* AgMg2GaSe4 in I-4, No. 82: ML-r2SCAN+rVV10 and r2SCAN Fröhlich polaron constant α of conduction electrons 0.46
* Ca10Al3Zn13 in P2/m, No. 10: ML-DFT-r2SCAN elastic stiffness constant C33 74 GPa